Estimates, from a fitted model

# ML-estimated band gap energy [eV]; ML-estimated energy of formation [eV/atom]; ML-estimated average volume per atom [Å³]
Bi0.04Te0.06Pb0.98Se0.49O0.49 = 0.73 -0.79 24
Fm-3m Na0.25Rb0.75I = 5.5 -1.65 46
RbGd₀.₆Lu₀.₄Se₂ = 3.0 -1.94 30
Pd₀.₉₇Se₁.₈S₀.₂ = 0.63 -0.27 21
Bi₆K₃ClO₁₀ = 2.9 -1.45 19.8
GaPTeS₃ = 2.5 -0.48 25
Rb1.56Ti7.35Ni0.65O16 = 2.6 -3.09 12.3
SrAg2GeSe4 = 1.4 -0.77 25
GdSrPO = 1.8 -2.50 21
AlAsS₄ = 2.7 -0.58 24
Ca₀.₀₅Mg₀.₉₅CN₂ = 5.2 -0.69 11.2
Ag₄K₃Ge₂AsS₁₀ = 2.4 -0.61 24
AlHO₄ = 5.7 -1.62 9.0
SnCrKTe₄ = 0.44 -0.51 34
MnNiDy₂S₆ = 0.79 -1.51 19.0
Al₂EuI₈ = 3.1 -1.13 42
CeRu₀.₁₂Fe₃.₈₈P₁₂ = 0.12 -0.64 13.9
Rb₀.₉₄Cs₀.₀₆CuZrS₃ = 1.5 -1.46 23
cubic NbAlBa₂O₆ (Fm-3m, #225) = 3.9 -3.32 12.7
MoZnP₂O₇ = 3.0 -2.24 12.1
Na₂HgSi₂S₆ = 2.9 -0.92 23
Li₀.₂₁Ag₀.₇₉InSe₂ = 1.4 -0.56 26
NiH₈Br₂O₄ = 4.1 -0.97 11.1
Cs₂SeBr₆ = 2.2 -1.08 34